Estimated by a model fitted to DFT

At the ML-estimated r²SCAN+rVV10 level, cubic LiCl(100) on monoclinic Ag2ZnSiO4(010) shows a work of separation of 0.64 J m-2. At the ML-estimated r²SCAN+rVV10 level, cubic HoTl(100) on tetragonal Si3Ge(112) [diamond structure (110)] (remark: this method failed a lab check: work of separation) shows a work of separation of 3.06 J m-2. According to ML-estimated r²SCAN+rVV10, orthorhombic Nb2C(100) on rhombohedral BaGeF6(11-20) (remark: this method failed a lab check: work of separation) has a work of separation of 1.33 J m-2. At the ML-estimated r²SCAN+rVV10 level, tetragonal HfSiS(001) on orthorhombic CaTiO3(010) (remark: this method failed a lab check: work of separation) shows a work of separation of 0.46 J m-2. At the ML-estimated r²SCAN+rVV10 level, cubic YAg(110) on tetragonal CaHI(001) (remark: this method failed a lab check: work of separation) shows a work of separation of 0.35 J m-2. At the ML-estimated r²SCAN+rVV10 level, tetragonal MoB(001) on tetragonal Ti4O5(001) shows a work of separation of 2.85 J m-2. According to ML-estimated r²SCAN+rVV10, hexagonal ZnO(0001)A on cubic Ar(111) has a work of separation of 0.06 J m-2. At the ML-estimated r²SCAN+rVV10 level, cubic ThN(100) on cubic GaSb(110) (remark: this method failed a lab check: work of separation) shows a work of separation of 1.46 J m-2. At the ML-estimated r²SCAN+rVV10 level, orthorhombic TaB(001) on tetragonal CuInS2(110) (remark: this method failed a lab check: work of separation) shows a work of separation of 2.19 J m-2. According to ML-estimated r²SCAN+rVV10, Ti-terminated 211 MAX-structured Ti2AlC(0001) with a Ce(001) overlayer (remark: this method has passed no lab check, and failed one on pairs that react) has a work of separation of 2.94 J m-2. At the ML-estimated r²SCAN+rVV10 level, cubic YMg(111) on cubic Pt(111) shows a work of separation of 4.44 J m-2. According to ML-estimated r²SCAN+rVV10, cubic PrMg2(110) on trigonal MgCl2(0001) (remark: this method failed a lab check: work of separation) has a work of separation of 0.32 J m-2.